Antisite lithium on the tin sublattice (LiSn) in SnHgLi<sub>2</sub>Te<sub>4</sub> in I-42m, No. 121 was studied in ML-r2SCAN+rVV10 with HSE06 band edges (remark: further charges may be stable), where its transition level above valence band (0/-1) equals 0.4 eV. Within ML-DD-RSH-CAM, magnesium at the strontium position (MgSr) in GaSr<sub>3</sub>N<sub>3</sub> in P6<sub>3</sub>/m, No. 176 (remark: further charges may be stable) is found to have a transition level above valence band (0/-1) of 2.1 eV. Li on Sn's site in Sn7Zr(BO3)6 in R-3 was studied in ML-DFT-HSE06 (remark: further charges may be stable), where its transition level above valence band (0/-1) equals 0.6 eV. Nitrogen at the tellurium position (NTe) in PrNaTe<sub>2</sub> in Fd-3m, No. 227 was studied in ML-r2SCAN+rVV10 with HSE06 band edges (remark: further charges may be stable; 4f levels left out), where its transition level above valence band (0/-1) equals 0.1 eV.